Approximate values: calculated results with some random noise added.

Note that the approximate r²SCAN transition level (−3/−1) above Ev for a substitutional Y impurity at the Hf site complexed with a substitutional Mg impurity at the Hf site in ordered Hf0.5Zr0.5O2 (Pc, monoclinic, chemically ordered alloy) (remark: Mg_Hf–Y_Hf(-3) can rearrange into a lower defect; Mg_Hf–Y_Hf can rearrange into a lower defect) is 1.19 eV.
The transition level (−1/+1) above Ev obtained with approximate r²SCAN for a missing O atom complexed with a substitutional Ge impurity at the La site in hexagonal lanthanum oxide is about 3.67 eV.
Within approximate r²SCAN, the donor level (0/+1) above Ev for an interstitial C atom in diamond cubic silicon comes to 0.19 eV.
Approximate r²SCAN | a substitutional F impurity at the O site complexed with a substitutional Al impurity at the Hf site in o-hafnium oxide (Pca21, orthorhombic) | transition level (−2/0) above Ev | 5.3 eV
